Machine-learning estimates for possibly hypothetical materials (not first-principles results).

ML-r²SCAN+rVV10 with HSE06 band edges run on Im-3m Li(110) on Fd-3m La2Hf2O7(110) (remark: this method failed a lab check) finished: electron injection barrier = 1.27 eV
ML-r²SCAN+rVV10 with HSE06 band edges run on iridium oxide (110) (P42/mnm) deposited on cadmium diphosphide (100) (Pna21) (remark: this method failed a lab check) finished: electron injection barrier = 1.26 eV
ML-r²SCAN+rVV10 with HSE06 band edges run on Ru7B3 (10-10) (P63mc) deposited on lanthanum oxide (110) (Ia-3) (remark: this method failed a lab check) finished: electron injection barrier = 1.80 eV
ML-r²SCAN+rVV10 with HSE06 band edges run on PdCoO2 (0001) (R-3m) deposited on cesium bromide (110) (Pm-3m) (remark: this method failed a lab check) finished: electron injection barrier = 1.72 eV
ML-r²SCAN+rVV10 with HSE06 band edges run on nickel (100) (Fm-3m) deposited on Mg2NF (001) (I41/amd) (remark: this method failed a lab check) finished: electron injection barrier = 1.57 eV
ML-r²SCAN+rVV10 with HSE06 band edges run on P4/mmm FeNi(101) on P-1 HfZrO4(001) [baddeleyite (001)] (remark: this method failed a lab check) finished: electron injection barrier = 1.44 eV
ML-r²SCAN+rVV10 with HSE06 band edges run on P63/mmc Ti3Al(0001) on Pnna GeAsSe(001) (remark: this method failed a lab check) finished: electron injection barrier = 1.28 eV
ML-r²SCAN+rVV10 with HSE06 band edges run on nickel germanide (001) (Pnma) deposited on hafnium oxide (100) (P42/nmc) (remark: this method failed a lab check) finished: electron injection barrier = 2.30 eV
ML-r²SCAN+rVV10 with HSE06 band edges run on Fm-3m ScSb(100) on Fd-3m Si(100) (remark: this method failed a lab check) finished: electron injection barrier = 0.47 eV
ML-r²SCAN+rVV10 with HSE06 band edges run on ruthenium (10-10) (P63/mmc) deposited on barium triselenide (100) (P-421m) (remark: this method failed a lab check) finished: electron injection barrier = 1.31 eV
ML-r²SCAN+rVV10 with HSE06 band edges run on Pnma NiGe(001) on Fm-3m NaI(100) (remark: this method failed a lab check) finished: electron injection barrier = 2.10 eV
ML-r²SCAN+rVV10 with HSE06 band edges run on Im-3m Ta(100) on P213 RuGe(100) (remark: this method failed a lab check) finished: electron injection barrier = 0.36 eV
ML-r²SCAN+rVV10 with HSE06 band edges run on holmium (10-10) (P63/mmc) deposited on SrZn2P2 (10-11) (P-3m1) (remark: this method failed a lab check; 4f levels left out) finished: electron injection barrier = 0.42 eV
ML-r²SCAN+rVV10 with HSE06 band edges run on silver (100) (Fm-3m) deposited on aluminum phosphide (110) (F-43m) (remark: this method failed a lab check) finished: electron injection barrier = 0.85 eV
ML-r²SCAN+rVV10 with HSE06 band edges run on LaPd3 (111) (Pm-3m) deposited on barium aluminate (0001) (P6322) (remark: this method failed a lab check) finished: electron injection barrier = 1.42 eV
ML-r²SCAN+rVV10 with HSE06 band edges run on niobium nitride (100) (Fm-3m) deposited on zinc metastannate (11-20) (R3c) (remark: this method failed a lab check) finished: electron injection barrier = -0.23 eV
ML-r²SCAN+rVV10 with HSE06 band edges run on SrPd5 (0001) (P6/mmm) deposited on silver aluminate (10-10) (P63/mmc) (remark: this method failed a lab check) finished: electron injection barrier = 0.88 eV
ML-r²SCAN+rVV10 with HSE06 band edges run on copper germanide (100) (Pmmn) deposited on barium titanate (100) (Amm2) (remark: this method failed a lab check) finished: electron injection barrier = 0.32 eV
ML-r²SCAN+rVV10 with HSE06 band edges run on titanium disilicide (010) (Cmcm) deposited on cobalt(II) oxide (100) (Fm-3m) (remark: this method failed a lab check) finished: electron injection barrier = 1.89 eV
ML-r²SCAN+rVV10 with HSE06 band edges run on HoRh (110) (Pm-3m) deposited on rhodium(III) oxide (100) (Pbcn) (remark: this method failed a lab check; 4f levels left out) finished: electron injection barrier = 0.91 eV
ML-r²SCAN+rVV10 with HSE06 band edges run on niobium arsenide (001) (I41md) deposited on cadmium sulfide (10-10) (P63mc) (remark: this method failed a lab check) finished: electron injection barrier = 0.22 eV
ML-r²SCAN+rVV10 with HSE06 band edges run on TiW (110) (Fd-3m) [bcc (110)] deposited on magnesium bismuthate (110) (P42/mnm) (remark: this method failed a lab check) finished: electron injection barrier = -0.98 eV
ML-r²SCAN+rVV10 with HSE06 band edges run on Nb3Si2 (110) (P4/mbm) deposited on zinc hexafluorostannate (01-12) (R-3) (remark: this method failed a lab check) finished: electron injection barrier = 0.40 eV
ML-r²SCAN+rVV10 with HSE06 band edges run on LaRh2 (110) (Fd-3m) deposited on tantalum(V) nitride (110) (Cmcm) (remark: this method failed a lab check) finished: electron injection barrier = 0.36 eV